Machine-learning estimates, not calculations

gallium mononitride in #186, Ga-vacancy-assisted migration of Ga-site Ni, wurtzite, charge state -2 by surrogate DFT-r2SCAN → migration barrier 2.25 eV
carborundum in #216, Ta_{i} migration, 3C, charge state 0 by ML-estimated DFT-r2SCAN → migration barrier 1.62 eV
TiO2 in I41/amd, F migration by the interstitial mechanism, anatase, charge +1 by ML-estimated DFT-r2SCAN → migration barrier 1.63 eV
hafnon (hafnium(IV) silicate), Si_{Hf}–Zr_{Si} center by estimated DFT-HSE06 (remark: shallow levels aren't counted) → trap level E_t − E_v (+2/+1) 0.44 eV